{"formula": "MnBaGeS4", "sg": "No. 43", "xc": "ML-HSE06", "predicted bandgap [eV]": 3.32}
{"formula": "AgNi4S8 (silver nickel sulfide)", "sg": "No. 123", "xc": "ML-r²SCAN", "predicted bandgap [eV]": 0.00}
{"formula": "I4/mmm TiAl3(101) on Cmcm Ta3N5(001)", "xc": "ML-r2SCAN+rVV10", "remark": "this method failed a lab check", "work of separation [J/m2]": 2.90}
{"formula": "hexagonal VP (10-10)/trirutile Bi2MgO6 (101), coincidence cell 2", "xc": "ML-r2SCAN+rVV10", "remark": "this method failed a lab check", "work of separation [J/m2]": 3.72}
{"formula": "AgAlSe2 (silver aluminum selenide)", "sg": "No. 122", "case": "(1 0 2)-oriented surface", "xc": "ML-r2SCAN+rVV10", "specific surface energy [J/m2]": 0.57}
{"formula": "Li3ScHfO5 (lithium scandium hafnium oxide)", "sg": "No. 8", "xc": "ML-r2SCAN+rVV10", "rigidity modulus [GPa]": 76}
{"formula": "Fm-3m VH2(111) on Cmcm SnSe(010)", "xc": "ML-r2SCAN+rVV10", "remark": "this method failed a lab check", "work of separation [J/m2]": 0.54}
{"formula": "amorphous Si77Ta14Mg9 oxynitride with 27% N", "xc": "ML-r²SCAN", "remark": "a learned potential made the glass", "energy of formation [eV/atom]": -2.32}